AlP₀.₈₁₂₅As₀.₁₈₇₅/GaSb₀.₄₃₇₅P₀.₅₆₂₅ heterojunction, coherently strained to (001)-oriented GaAs
functional: ML-HSE06 + spin-orbit coupling
remark: this method failed a lab check
electron barrier from the first layer into the second: 0.6 eV